# Learned estimates of DFT results for materials that may not exist (not simulated directly)

| Formula | Symmetry | Case | Functional | Remark | Result |
|---|---|---|---|---|---|
| Sr₁₁Bi₁₀ | I4/mmm, tetragonal | - | ML-r2SCAN+rVV10 | - | ΔH_f -1.02 eV atom⁻¹ |
| amorphous Sc–Si–Ta–O (18.7 at.% Sc, 14.4 at.% Si, 2.9 at.% Ta and 64 at.% O) | - | - | ML-DFT (r2SCAN) | a learned potential made the glass | formation energy -3.28 eV atom⁻¹ |
| Zr3Ti9PtRh4N3 | Cmcm | - | ML-DFT (PBEsol) | - | predicted band-gap energy 0.00 eV |
| Ba2Pt4Ge3Sb | P-4m2 | - | ML-DFT (r2SCAN) | - | plasma energy 4.19 eV |
| RbBa₂Nb₃O₉ | P-3m1, trigonal | - | ML-hybrid DFT (HSE06) | - | predicted band-gap energy 0.00 eV |
| NaPt₂(100) surface | Cmcm, orthorhombic | - | ML-DFT (r2SCAN) | - | electron work function 3.65 eV |
| Nb(110)/Mo₂C(111) (ζ-Fe2N structure) | - | - | ML-r2SCAN+rVV10 | this method failed a lab check | interfacial cleavage energy 4.32 J/m² |
| CsKO | R-3m, rhombohedral | - | ML-DFT (r2SCAN) | - | high-frequency dielectric constant ε_∞ (r2SCAN) 3.52 |
| Si | Cmcm | Sc on Si's site | an ML model of the study of a defect (r2SCAN, against HSE06's band edges) | further charges may be stable | formation energy of the defect with the Fermi level at mid-gap, under growth conditions that favour it 3.09 eV |
| amorphous Zr–Bi–O–N (26.7 at.% Zr, 10.9 at.% Bi, 47.4 at.% O and 15 at.% N) | - | - | ML-r2SCAN with HSE06's shift | a learned potential made the glass; this method failed a lab check | predicted Tauc gap 3.04 eV |
| YGaI bilayer | - | - | ML-r2SCAN+rVV10 | this method failed a lab check | reversible work of separation per unit interface area 0.236 J/m² |
| amorphous La–Si–Ta–O–N (20.9 at.% La, 10.2 at.% Si, 8.3 at.% Ta, 37 at.% O and 23.6 at.% N) | - | - | an ML model of a learned potential | - | mass density ρ_m 6.04 g/cm^3 |